README: all listed values are machine-learned estimates of what the stated method would give and should not be cited as calculations or measurements. Some random noise has been added.

The surrogate r2SCAN meta-GGA prediction for the best-site segregation energy of substitutional antimony on the Ge site at the interface of LaSi on Ge (001) (remark: an idealized interface) is -1.6 eV.
For an extra zirconium atom between lattice sites where amorphous Ho$_{0.7}$Si$_{0.3}$O$_{1.41}$N$_{0.16}$ meets Ge (001) (remark: an idealized interface; a learned potential made the glass), we find the surrogate r2SCAN meta-GGA segregation energy per atom (most stable interface position minus a position inside the semiconductor) to be -5.33 eV.
When interstitial nitrogen at the boundary between Si (111) and a film of Ca (fcc) (remark: an idealized interface) is treated with surrogate r2SCAN meta-GGA, the interfacial segregation energy is -2.2 eV.
Result for the silver interstitial at the interface between IrSi (MnP type) and Si (110) (remark: an idealized interface), surrogate r2SCAN meta-GGA level, dopant segregation energy (best interface site relative to the semiconductor interior, negative if the interface is preferred): -1.6 eV.
What does surrogate r2SCAN meta-GGA give for the segregation energy (final minus initial energy as the dopant leaves the semiconductor interior for the best interface site) of a single sulfur interstitial located at the SiGe (001)/Mo (bcc) boundary (remark: an idealized interface)? -3.6 eV.
In the surrogate r2SCAN meta-GGA description of ScCu on Si (001) with the germanium-on-Si substitution at the interface (remark: an idealized interface), the dopant segregation energy (best interface site relative to the semiconductor interior, negative if the interface is preferred) is about -0.01 eV.
For the bulk-to-interface transfer energy (dopant energy at the best interface site minus that in the semiconductor) of beryllium substituting for Si at the buried interface of amorphous La$_2$O$_3$-covered Si (001) (remark: an idealized interface; a learned potential made the glass), surrogate r2SCAN meta-GGA yields -1.1 eV.
For the tellurium-on-Si substitution at the junction of Nb (bcc) and Si (001) (remark: an idealized interface), the surrogate r2SCAN meta-GGA segregation energy is -1.6 eV.
For vanadium at an interstitial site at the interface of Si (001) with an overlayer of amorphous Si$_x$Ge$_{1-x}$O$_2$ (x = 0.9) (remark: an idealized interface; a learned potential made the glass), surrogate r2SCAN meta-GGA gives the solute segregation energy (energy with the dopant at its preferred interface site less that with it in the semiconductor) as about -0.2 eV.
Applied to substitutional aluminum on the Si site at the Si (110) face beneath a layer of ErSb (remark: an idealized interface), surrogate r2SCAN meta-GGA gives the interface segregation energy (referenced to the dopant inside the semiconductor, negative if the best interface site attracts it) as -0.9 eV.
When one aluminum atom in an interstitial position at the Si (110) face beneath a layer of PdSi (remark: an idealized interface) is treated with surrogate r2SCAN meta-GGA, the segregation energy (final minus initial energy as the dopant leaves the semiconductor interior for the best interface site) is -1.91 eV.
For bismuth at a site normally held by Si where Rh meets SiGe (001) (remark: an idealized interface), surrogate r2SCAN meta-GGA gives the energy of segregation (dopant at the optimal interface site minus dopant in the semiconductor) as about -1.62 eV.
Within surrogate r2SCAN meta-GGA, the bulk-to-interface segregation energy for interstitial hafnium in the interfacial region of Ta$_2$Si/SiGe (001) (remark: an idealized interface) comes to about -3.7 eV.
For an interface between Mo$_3$Si (A15) and Si (111) containing an interstitial vanadium atom (remark: an idealized interface), the dopant segregation energy (positive if the dopant prefers the semiconductor interior to every interface site) at the surrogate r2SCAN meta-GGA level of theory is about -2.1 eV.
For a system consisting of one manganese atom in an interstitial position at the buried interface of amorphous Ga$_2$O$_3$-covered Si (001) (remark: an idealized interface; a learned potential made the glass), the surrogate r2SCAN meta-GGA minimum segregation energy (interface minus semiconductor interior, at the most favourable site) is -0.11 eV.
Entry for YCu$_5$ on Si (001) with antimony occupying one Si site at the interface (remark: an idealized interface): surrogate r2SCAN meta-GGA segregation energy (final minus initial energy as the dopant leaves the semiconductor interior for the best interface site) = -0.8 eV.
Surrogate r2SCAN meta-GGA puts the interfacial dopant segregation energy for indium on the Si sublattice in the interfacial region of TaB$_2$ (AlB2 type)/Si (001) (remark: an idealized interface) at -0.6 eV.
For a system consisting of tellurium on the Ge sublattice at the plane of contact between Zr$_2$Si and Ge (001) (remark: an idealized interface), the surrogate r2SCAN meta-GGA interface segregation energy (lowest-energy interface site minus semiconductor bulk site) is -2.53 eV.
